Surrogate-model predictions for known or invented materials (not calculations)

1. Co3PtGa4 (Pmmm): ML-DFT-r2SCAN C13 146 GPa
2. NiAuZn4 (P4/mmm): ML-DFT-r2SCAN C13 116 GPa
3. Ga2SeS2 (I4_1md): ML-r2SCAN+rVV10 C13 16 GPa
4. Zr4Al5Cu3Ge15Ir (P-1): ML-DFT-r2SCAN C13 68 GPa